ML estimates for possibly hypothetical materials (not calculations).

At the ML-r2SCAN+rVV10 level, Hf0.77Al0.23O0.846N0.692 glass (remark: a learned potential made the glass) shows a ΔE_f of -2.7 eV per atom.
At the ML-r²SCAN level, Sc4PtAg3 (P4/mmm, No. 123) shows an estimated band gap of 0.0 eV.